Surrogate-model predictions

orthorhombic TaNi3(010)/cubic Ag(110) interface | ML-predicted r2SCAN+rVV10 | ideal work of separation: 3.24 J/m²
hexagonal WN(10-10)/tetragonal Cu2CdSnS4(001) interface | ML-predicted r2SCAN+rVV10 (remark: this method failed a lab check: work of separation) | ideal work of separation: 0.63 J/m²
Ag(001) on Ga2O3(0001) (corundum structure) | ML-predicted r2SCAN+rVV10 (remark: this method failed a lab check: a work of adhesion's change between two substrates) | ideal work of separation: 1.06 J/m²
Fm-3m Li3Sb(110) on Fm-3m RbF(100) | ML-predicted r2SCAN+rVV10 | ideal work of separation: 0.44 J/m²
cubic HoTl(110)/cubic TbHg(110) interface | ML-predicted r2SCAN+rVV10 | ideal work of separation: 2.38 J/m²
Pm-3m PdCu3(110) on Fm-3m YB12(110) | ML-predicted r2SCAN+rVV10 | ideal work of separation: 3.5 J/m²
trigonal Ba5Nb4O15(0001)/rhombohedral Ba3As2O8(0001) interface | ML-predicted r2SCAN+rVV10 | ideal work of separation: 1.52 J/m²
C2/m NbAs2(20-1) on P63/mmc MoTe2(0001) | ML-predicted r2SCAN+rVV10 (remark: this method failed a lab check: work of separation) | ideal work of separation: 0.51 J/m²
cubic ZrC(100)/W(100) (Pm-3n) interface | ML-predicted r2SCAN+rVV10 | ideal work of separation: 3.69 J/m²
cubic MgSc2S4(110)/monoclinic Cu2SiSe3(010) interface | ML-predicted r2SCAN+rVV10 | ideal work of separation: 0.67 J/m²
hexagonal Y5Ge3(10-10)/orthorhombic ThS2(100) interface | ML-predicted r2SCAN+rVV10 (remark: this method failed a lab check: work of separation) | ideal work of separation: 2.17 J/m²
Ti(0001) on a fluorite-structured PbF2(111) substrate | ML-predicted r2SCAN+rVV10 (remark: this method failed a lab check: a work of adhesion's change between two substrates) | ideal work of separation: 2.21 J/m²
cubic ZrW2(110)/cubic HoTl(110) interface | ML-predicted r2SCAN+rVV10 | ideal work of separation: 3.48 J/m²
cubic VRh3(100)/tetragonal ThCl4(001) interface | ML-predicted r2SCAN+rVV10 (remark: this method failed a lab check: work of separation) | ideal work of separation: 1.24 J/m²
P21/m TaSe3(10-1) on C2/m MnPS3(001) | ML-predicted r2SCAN+rVV10 (remark: this method failed a lab check: work of separation) | ideal work of separation: 0.2 J/m²
orthorhombic PtF4(110)/orthorhombic TaVO5(100) interface | ML-predicted r2SCAN+rVV10 | ideal work of separation: 1.51 J/m²
tetragonal CuAl2(110)/tetragonal Ta2Ni(110) interface | ML-predicted r2SCAN+rVV10 | ideal work of separation: 4.76 J/m²
Ru(0001) on a molybdenum disilicide-structured WSi2(110) substrate | ML-predicted r2SCAN+rVV10 (remark: this method has passed no lab check, and failed one on pairs that react) | ideal work of separation: 4.98 J/m²
F-43m NiMnSb(100) on Cmce LaOS(201) | ML-predicted r2SCAN+rVV10 (remark: this method failed a lab check: work of separation) | ideal work of separation: 1.86 J/m²
Fd-3m LaRh2(110) on Fm-3m DyH2(110) | ML-predicted r2SCAN+rVV10 | ideal work of separation: 2.46 J/m²
cubic InTe(111)/hexagonal K3P(0001) interface | ML-predicted r2SCAN+rVV10 (remark: this method failed a lab check: work of separation) | ideal work of separation: 0.65 J/m²
orthorhombic IrGe(101)/cubic CaO(100) interface | ML-predicted r2SCAN+rVV10 (remark: this method failed a lab check: work of separation) | ideal work of separation: 0.95 J/m²
rhombohedral RbDyO2(0001)/orthorhombic LaYO3(001) interface | ML-predicted r2SCAN+rVV10 | ideal work of separation: 0.29 J/m²
monoclinic CaAl4O7(100)/tetragonal ZnCN2(100) interface | ML-predicted r2SCAN+rVV10 | ideal work of separation: 1.02 J/m²